Estimates, from a fitted model

ML-estimated band-gap energy [eV]
PbClBr = 3.99
Dy4Zr(SeS)4 = 1.15
Mg2Ga2Se5 = 2.36
CaS0.92Se0.08 = 4.33
K0.16Na1.84O = 3.42
CaAl0.36In0.64Se2 = 2.00
Cd12Ge17(B4S29)2 = 3.02
Nd4(GeSe4)3 = 1.52
Sn(BiS2)2 = 0.78
ScLi(PSe3)2 = 1.76
H8C16Cl2O2F2 = 1.97
Sn0.96Ca0.04Se = 0.88
Cr0.7Mo0.3O3 = 1.70
Rb2Hg3O4 = 2.57
Ag4Ba(GeTe3)2 = 0.57
Tl2Cu2Sn0.75Ge0.25S4 = 1.46
TlW2Se4I = 1.21
MgZnCl4 = 6.44
Ga0.02TePb0.98 = 0.33
MnSb2SO7 = 3.44
AgMg1.95Zn0.05GaTe4 = 1.89
LiInH4 (P2_1/c, No. 14) = 4.75
HfSnTe4 (Cmc2_1, No. 36) = 0.45
Eu2TiZnO6 = 2.91
Ba0.85Ca0.15HfN2 = 2.15
YSiTaO6 = 4.75
Sr2GaTa0.03Nb0.97O6 = 3.79
SrScSi4N7 = 4.58
Na0.94SbTe0.06 = 0.88
Tm0.9La2.1GaGe0.5S7 = 2.52
Cu2CdGeO4 = 1.54
In0.99Ga0.01Sb0.01P0.99 = 1.34